Neural-network predictions for possibly hypothetical materials

Crystal; Space group; Case; Method; Remark; Result
(Sc,C)O_x-inserted amorphous SiO2/HfO2 (inserted cations: 75% Sc, 25% C); -; -; ML-DFT (r2SCAN); "a learned potential made the glass; this method failed a lab check; the HfO2 is largely crystalline"; ΔV_th -0.178 V
Ba4Sb2O(001)/LaOS(110) heterointerface; -; -; ML-r2SCAN+rVV10 with HSE06 band edges; -; ΔE_v (Ba4Sb2O relative to LaOS) 1.10 eV
FrYHgSe3; Cmcm; -; ML-r2SCAN+rVV10; -; effective hole mass 0.74 m₀
InAs–InAs0.375P0.625 heterointerface (substrate: In0.125Al0.875Sb(001)); -; -; ML-HSE06+SOC; this method failed a lab check; ΔE_c (InAs0.375P0.625 relative to InAs) 0.30 eV
TiCrFeSi3; P4mm; (1 0 0) facet; ML-DFT (r2SCAN); -; E_vac − E_F 4.36 eV
Zn6Mn5Ge3Br14; P3; -; ML-r2SCAN, quasi-harmonic to first order; -; r2SCAN-calculated average linear thermal expansivity at room temperature 16.6 ppm/°C
amorphous Al0.8Ho0.2O1.09N0.27/GaN stack; -; -; ML-r2SCAN with hybrid band edges; "a learned potential made the glass; this method failed a lab check; 4f levels left out"; electron injection barrier 1.91 eV
Be8VHg14Se7S17; P-1; -; ML-r2SCAN+rVV10; without LO-TO splitting; highest Γ-point phonon frequency 591 cm-1
VFe5Ga2; R-3m; -; ML-DFT (r2SCAN); -; bulk resistivity at room temperature 42.6 μΩ·cm
P4mm PbTiO3(210) on Ama2 Sr2SnS4(100); -; -; ML-r2SCAN+rVV10 with HSE06 band edges; -; ΔE_v (PbTiO3 relative to Sr2SnS4) 0.45 eV
Ga3Ba on amorphous HfO2 with 2 O/nm² between them; -; -; ML-DFT (r2SCAN); "a learned potential made the glass; this method failed a lab check"; effective workfunction Φ_eff 3.52 eV
GdB6 on a Ge(111) substrate; -; -; ML-r2SCAN with HSE06 band edges; "this method failed a lab check; 4f levels left out"; n-SBH 0.45 eV
LiSr3Al; Cmcm; -; ML-r2SCAN+rVV10; -; E_form -0.07 eV atom⁻¹
RbTaN2; R-3m; (10-17) surface; ML-r2SCAN+rVV10; -; surface energy σ 0.74 J m⁻²
HgIn6SnP8; R3m; -; ML-r2SCAN+rVV10; -; predicted energy band gap 0.29 eV
Ta3Mg on an amorphous SiO2 substrate; -; -; ML-DFT (r2SCAN); a learned potential made the glass; ideal work of separation with unrelaxed surfaces 1.63 J m⁻²
Si2SnGeO8; Cmmm; (110) surface; ML-DFT (r2SCAN); -; valence band maximum below the vacuum level 8.08 eV
CaBe2As2; I4/mmm; interstitial calcium (Ca_{i}) diffusion, ion charge: 3, path: the easiest; ML-HSE06 on a learned potential's paths; -; migration barrier 0.65 eV
Ru(0001) on a MgF2(101) substrate; -; -; ML-r2SCAN+rVV10 with HSE06 band edges; -; n-SBH 3.40 eV
La2Rh3YSb4; P4/mmm; -; ML-DFT (r2SCAN); -; E_form -1.04 eV atom⁻¹
PdSn3P2; P1; -; ML-DFT (r2SCAN); without LO-TO splitting; highest Γ-point phonon frequency 322 cm-1
MgTe–Al0.25Ga0.75As0.25Sb0.75 heterointerface (substrate: InP(001)); -; -; ML-HSE06+SOC; this method failed a lab check; ΔE_v (MgTe relative to Al0.25Ga0.75As0.25Sb0.75) -1.18 eV
ScB12 on an InGaAs2(001) substrate; -; -; ML-DFT (r2SCAN); -; interface energy 1.54 J m⁻²
TiN(001) on a LaInO3(100) substrate; -; -; ML-r2SCAN+rVV10 with HSE06 band edges; -; n-SBH 0.78 eV
amorphous S0.63Sb0.23Ge0.14; -; -; ML-r2SCAN+rVV10; a learned potential made the glass; mass density ρ_m 3.45 g cm⁻³
amorphous La69Si18Ta13 oxide; -; -; ML-r2SCAN with HSE06's shift; "a learned potential made the glass; this method failed a lab check"; predicted optical gap E_opt from Tauc extrapolation 5.30 eV
Zr9Co4Pt2Au; Pmmm; -; ML-DFT (r2SCAN); -; E_form -0.48 eV atom⁻¹
amorphous Hf0.78Si0.11Al0.11O1.94; -; -; ML-r2SCAN+rVV10; a learned potential made the glass; mass density ρ_m 8.18 g cm⁻³
amorphous Y57Al43 oxide; -; -; ML-DFT (r2SCAN); a learned potential made the glass; formation energy -3.46 eV atom⁻¹
HfNiSn; F-43m; -; ML-r2SCAN+rVV10; -; bulk modulus 142 GPa
ScSi(001) on top of BaO(100), coincidence cell 2; -; -; ML-r2SCAN+rVV10 with HSE06 band edges; this method failed a lab check; n-SBH 0.14 eV
BiSb3O6; P21; -; ML-r2SCAN+rVV10; -; elastic shear modulus 19.3 GPa